Estimated by a model fitted to DFT

With ML-r2SCAN+rVV10, we obtain for VTc (111) grown on SrZn2P2 (0001) (remark: this method failed a lab check: work of separation) an interface separation energy of 3.27 J/m2.
With ML-r2SCAN+rVV10, we obtain for Fm-3m Pt(111) on I4/mcm Ta2Si(101) an interface separation energy of 5.59 J/m2.
Calculations on F-43m CuCl(110) on R-3m Bi2Te2Se(0001) with ML-r2SCAN+rVV10 yield an interface separation energy of 0.26 J/m2.
With ML-r2SCAN+rVV10, we obtain for Fm-3m Pb(100) on P-43m Cu3TaS4(100) (remark: this method failed a lab check: work of separation) an interface separation energy of 0.78 J/m2.
Calculations on Pm-3m SrTiO3(100) on P63/mmc CaIn2P2(10-12) with ML-r2SCAN+rVV10 yield an interface separation energy of 0.94 J/m2.
With ML-r2SCAN+rVV10, we obtain for TaRu (101) grown on hexagonal La (0001) an interface separation energy of 2.94 J/m2.
With ML-r2SCAN+rVV10, we obtain for PtTe (0001) grown on FePt (001) an interface separation energy of 2.16 J/m2.
Calculations on TbZn (100) grown on ThS2 (001) with ML-r2SCAN+rVV10 (remark: this method failed a lab check: work of separation) yield an interface separation energy of 2.28 J/m2.
With ML-r2SCAN+rVV10, we obtain for ScAl3 (100) grown on BaPd (010) an interface separation energy of 1.16 J/m2.
With ML-r2SCAN+rVV10, we obtain for P63/mmc Ta2GaC(0001) on P63mc CdS(0001)A (remark: this method failed a lab check: work of separation) an interface separation energy of 2.77 J/m2.
With ML-r2SCAN+rVV10, we obtain for P-6m2 WN(0001) on I4/mmm Pa(110) an interface separation energy of 5.85 J/m2.
With ML-r2SCAN+rVV10, we obtain for Pm-3m HoMg(100) on Ibam Ti6Ge5(010) an interface separation energy of 2.71 J/m2.